Provenance: each value below was estimated by a machine-learned model emulating the named method, and none was calculated or measured. Some random noise has been added.

Within the ML-predicted r2SCAN+rVV10 approximation, the relaxed film-substrate work of separation for an overlayer of Tl(0001) on W2C(111) (ζ-Fe2N structure) with Mn at 1.21 monolayer coverage at the buried interface (remark: this method has passed no lab check, and failed one on pairs that react) takes the value 2.39 J/m2.
Turning to Ta(110) on C54-type TiSi2(010) with an amount of Mg equivalent to 0.62 ML trapped beneath the film (remark: not checked against measurements), the ML-predicted r2SCAN relaxed work of adhesion amounts to about 2.2 J/m².
For a system consisting of Mo(110)/B-ended TiB2(0001) (aluminium diboride structure) with 1.2e15 atoms/cm² of F between film and substrate (remark: not checked against measurements), the ML-predicted r2SCAN work of separation (relaxed separated slabs minus the joined interface, per unit area, with the impurity on its preferred side) is 0.3 J/m2.
We consider the Pb(001)/FeSi-type RhSi(110) interface after the addition of N at a coverage of 1.38 ML (remark: this method has passed no lab check, and failed one on pairs that react), for which the ML-predicted r2SCAN+rVV10 relaxed interfacial work of separation is 0.5 J/m2.
With exchange and correlation described by ML-predicted r2SCAN, the relaxed work of separation (cost per unit area of detaching the film, with the impurity on the more favourable face) for Au(001)/rhenium diboride-type ReB2(10-10) with N impurities at 7.7e14 cm⁻² between film and substrate (remark: not checked against measurements) is about 1.2 J/m2.
When Cu(111) on B-ended Mo2B(001) (CuAl2 structure) with an amount of S equivalent to 2/3 ML where the two meet (remark: not checked against measurements) is treated with ML-predicted r2SCAN, the relaxed work of separation (cost per unit area of detaching the film, with the impurity on the more favourable face) is 1.2 J/m2.
The ML-predicted r2SCAN+rVV10 functional places the film-substrate work of separation (including relaxation, with the impurity remaining on the surface where it is more stable) for the interface between Co(0001) and X2 oxyorthosilicate-type Y2SiO5(001) containing 12.4 atoms of B per square nanometre (remark: this method failed a lab check: a work of adhesion's change between two substrates) at 1.4 J/m2.
ML-predicted r2SCAN | the Cr(110)/fluorite-type SrF2(111) stack with 0.89 ML of F between the layers (remark: not checked against measurements) | relaxed film-substrate work of separation | about 0.5 J/m²
When a layer of Ir(111) on a substrate of In2O3(0001) (corundum structure) with 2.5e14 Mn atoms per square centimetre sandwiched between them (remark: this method failed a lab check: a work of adhesion's change between two substrates) is treated with ML-predicted r2SCAN+rVV10, the relaxed work of separation (cost per unit area of detaching the film, with the impurity on the more favourable face) is 2.7 J/m².
For the TiN(001)/MnP-type PtSi(111) junction incorporating S at a coverage of 1/3 ML (remark: not checked against measurements), the ML-predicted r2SCAN relaxed separation work (lower of the values for leaving the impurity on the film or on the substrate) is 0.50 J/m².
For reference, the ML-predicted r2SCAN+rVV10 relaxed adhesion energy (work per area to split the interface, minimized over which surface keeps the impurity) for the Au(111)/wurtzite-type BeO(11-20) interface with 0.93 ML of C (remark: this method failed a lab check: a work of adhesion's change between two substrates) is about 0.34 J/m².
Note that the ML-predicted r2SCAN work of separation (relaxed, with the impurity staying on whichever surface gives the lower energy) for the interface between Tl(0001) and W2C(111) (ζ-Fe2N structure) containing Mg impurities at 1.4e15 cm⁻² (remark: not checked against measurements) is 1.18 J/m².
In the ML-predicted r2SCAN+rVV10 description of the Ru(0001)/B-type pentoxide-type Ta2O5(100) stack with 12.5 atoms/nm² of Cl between the layers (remark: this method failed a lab check: a work of adhesion's change between two substrates), the relaxed work of adhesion is about 0.5 J/m².
Modelling β-gallia-type Ga2O3(100) covered first with 2.8e14 atoms/cm² of P and then with Pt(111) (remark: not checked against measurements) with ML-predicted r2SCAN, one finds that the relaxed separation work is 0.0 J/m².
ML-predicted r2SCAN+rVV10 relaxed work of separation (impurity left on the energetically preferred surface) for an interface holding an amount of Zr equivalent to 0.56 ML between Au(001) and MoB2(10-14) (rhombohedral MoB2 structure) (remark: this method has passed no lab check, and failed one on pairs that react): 3.72 J/m².
For the CoAl(110)-on-Al-ended AlB2(0001) (aluminium diboride structure) interface carrying 0.62 ML of C (remark: not checked against measurements), the ML-predicted r2SCAN relaxed work of separation is about 1.8 J/m2.
